We note that LaAgSn has an ML-estimated bulk modulus K of 64 gigapascals.
SiNi8O6 displays an ML-estimated formation enthalpy of -1.23 eV per atom.
The ML-estimated v_T associated with Ce0.8Gd0.2 is 1.31 km/s.
What's the ML-estimated band gap of Cs₂Se (cesium selenide)? It's 3.4 eV.
The ML-estimated energy gap characteristic of KYSnSe4 is 2.02 electron volts.
At room temperature, GeSbS₃ has an ML-estimated formation enthalpy of -0.34 eV/atom.
The material of interest, Dy₂Si₁.₇Ti₀.₃O₇, has an ML-estimated band gap of 5.26 eV.
material=Na₂TiSi₄S₁₁, property=ML-estimated energy gap, value=2.4 eV
Hi all, just a reminder that the ML-estimated lattice constant a of NaMnC₃O₃ [No. 148] is 6.86 Å.
If I recall correctly, Mn3GaF9 has an ML-estimated bandgap of 6.4 electron-volts.
CdInAgSe₃ (cadmium indium silver selenide) exhibits an ML-estimated modulus of rigidity of 13.8 GPa.
Students should remember that LiScF4 (space group I41/a) has an ML-estimated heat conductivity of 0.047 W/(cm K).
the Li-In-Ni compound LiIn₂Ni has a room-temperature ML-estimated volume per atom of 15.5 Å³.
Note that the room-temperature ML-estimated elastic stiffness c_44 of CuBrF is 9.5 GPa.
YPdIn (F-43m) displays an ML-estimated thermal conductivity of 7.0 W/(m K).
ML-estimated bulk modulus K [NaCr(SiN3)2] = 101 GPa